{"compound": "LaYGaGe(010) slab", "space_group": "No. 38", "method": "ML-DFT (r2SCAN)", "work function [eV]": 2.41}